crystal & space group & system & functional & remark & result \\
\hline
glassy W–As–S (30 at.% W, 34 at.% As and 36 at.% S) & - & - & ML-DFT (r2SCAN) & a learned potential made the glass & static dielectric constant 14.4 \\
glassy AlTaSiOx (Al:Ta:Si = 51:25:24) & - & - & ML-DFT (r2SCAN) & a learned potential made the glass & formation energy -3.01 eV/atom \\
YAg3Bi2S6 & P21/m & - & ML-DFT (r2SCAN) & - & electronic permittivity 10.4 \\
InSiSe3 & P-31m & v_Se defect & ML-r2SCAN+rVV10 with HSE06 band edges & further charges may be stable & transition level above valence band (+1/0) 0.69 eV \\
Al2O3–Ca3Cu interface & - & - & ML-DFT (r2SCAN) & a learned potential made the glass; this method failed a lab check & effective work function 3.28 eV \\
CuAu(101) in contact with Sc2Si2O7(110) & - & - & ML-r2SCAN+rVV10 & this method failed a lab check & work of separation 0.67 J/m² \\
ZnSrBa & Pm & - & ML-r2SCAN+rVV10 & - & bulk modulus 14.9 GPa \\
MgCa2H3Cl3O3 & P21 & - & ML-DFT (r2SCAN) & - & formation energy -2.23 eV/atom \\
AlN(000-1) covered by Cu2As & - & - & ML-DFT (r2SCAN) & - & interface energy 1.66 J/m² \\
glassy HfZrYTiOx (Hf:Zr:Y:Ti = 52:27:18:3) & - & - & ML-r2SCAN with HSE06's shift & a learned potential made the glass; this method failed a lab check & estimated Tauc gap 4.88 eV \\
Al2O3–crystalline TiZr interface & - & - & ML-DFT (r2SCAN) & a learned potential made the glass & unrelaxed work of separation 4.23 J/m² \\
La2NiPt4Ga3 & P-4m2 & - & ML-DFT (r2SCAN) & - & resistivity at 300 K 58 μΩ cm \\
Al2O3–BeRu interface & - & - & ML-DFT (r2SCAN) & a learned potential made the glass; this method failed a lab check & effective work function 4.24 eV \\
Au6Sc5Y & Immm & - & ML-hybrid DFT (HSE06) & - & estimated band gap 0.00 eV \\
La2CuScS5 & Cmc21 & - & ML-hybrid DFT (HSE06) & - & electronic permittivity 7.31 \\
NaTa3O & Cmcm & (010) facet & ML-r2SCAN+rVV10 & - & surface energy 0.59 J/m2 \\
glassy Al-Ta-O-N (cation ratio Al:Ta = 68:32, N/(N+O) = 0.26) & - & - & ML-r2SCAN+rVV10 & a learned potential made the glass & formation energy -2.64 eV/atom \\
Cr(110) in contact with Si-terminated La2SiO5(010) & - & - & ML-r2SCAN+rVV10 with HSE06 band edges & - & electron barrier 1.84 eV \\
CuZn(110)/1L Bi2Te3 junction & - & - & ML-r2SCAN+rVV10 & - & unrelaxed work of separation 0.79 J/m² \\
amorphous Zn62Sb31La7 oxide & - & - & ML-r2SCAN+rVV10 & a learned potential made the glass & formation energy -1.76 eV/atom \\
SrSiO3 & Pnma & (001) facet, from the bulk band edges & ML-DFT (r2SCAN) & - & ionization potential 5.92 eV \\
RhLa3Ca & Pm-3m & - & ML-DFT (r2SCAN) & - & shear modulus 14.9 GPa \\
Gd4N2S3 & C2/m & - & ML-DFT (r2SCAN) & - & electronic permittivity 6.15 \\
glassy SiKNaOx (Si:K:Na = 39:34:27) & - & - & ML-r2SCAN+rVV10 & a learned potential made the glass & formation energy -2.60 eV/atom \\